ML estimates for materials that may not exist (not first-principles results).

When La8NiAu3 (space group C222) is calculated with ML-r2SCAN, the G-modulus is 11.1 GPa.
We ran ML-r2SCAN on AlLi5S4 (space group P-42m) and found that its G-modulus is 27.5 GPa.
We ran ML-r2SCAN on Be3Co8Fe4Li (space group P4/mmm) and found that its G-modulus is 103 GPa.
We ran ML-r²SCAN+U on Cr2H12N4Cl3F3 (space group P-1) and found that its G-modulus is 10.7 GPa.
When Pd12AuSn3 (space group P4/mmm) is calculated with ML-LDA, the G-modulus is 55 GPa.
We ran ML-r2SCAN on Ga2In2Ag (space group Cm) and found that its G-modulus is 12.4 GPa.
We ran ML-r2SCAN on Y5Si4Ag6Se17 (space group P4_2/mnm) and found that its G-modulus is 21.3 GPa.
We ran ML-r²SCAN+rVV10 on Ag2MnGeSe4 (space group Pnma) and found that its G-modulus is 12.5 GPa.
When ordered PdSn0.25Si0.75 (space group Pm) is calculated with ML-r2SCAN, the G-modulus is 55 GPa.
When Ta2Sb (space group C2/m) is calculated with ML-r2SCAN, the G-modulus is 73 GPa.
We ran ML-r2SCAN on AuInSr (space group C2/m) and found that its G-modulus is 21.2 GPa.
We ran ML-r2SCAN on Cr3RbO5 (space group C2/m) and found that its G-modulus is 75 GPa.